amorphous Sr36As15Se49 by ML-r2SCAN (remark: a learned potential made the glass) => dielectric constant κ (static) 14.5
a-Si0.43La0.36Y0.21O1.72 by ML-HSE06 (remark: a learned potential made the glass) => predicted electronic gap counting tail states 5.65 eV
VZn2LuO6 (space group P-1, no. 2), Lu/Zn site exchange, charge: 0 by ML-r2SCAN => energy cost of swapping two nearby atoms 1.20 eV
Ba4Sm6Ru2WSe4O16 (space group I4/m) by ML-r2SCAN => shear modulus G 54 GPa
LaAs3O9 (space group P-1, no. 2), v_O defect by ML-HSE06 (remark: further charges may be stable) => trap level E_t − E_v (0/−) 4.00 eV
VNbB3 (space group Cmcm, no. 63), (110) slab by ML-r2SCAN => surface energy σ 3.51 J/m²
InSmO3 (space group P63cm, no. 185) by ML-HSE06 with spin-orbit coupling where it matters, over all directions => electron band mass 0.38 m₀
Cd5OTe4 (space group Cmc21, no. 36) by ML-DD-r²SCANH with spin-orbit coupling => predicted band-gap energy 1.05 eV
V2InTmO8 (space group I-4m2, no. 119) by ML-r2SCAN => low-frequency dielectric constant 13.9
a-Te0.4Ge0.35Se0.25 by ML-r²SCAN+rVV10 (remark: a learned potential made the glass) => E_form -0.03 eV per atom
ZnP2 (zinc diphosphide) (space group P43212, no. 96), N_P defect by ML-HSE06 (remark: further charges may be stable) => trap level E_t − E_v (0/−) 1.94 eV
Cs2ZrSnMo2O8(AsO4)2 (space group P-1) by ML-DD-r²SCANH with spin-orbit coupling => predicted band-gap energy 6.47 eV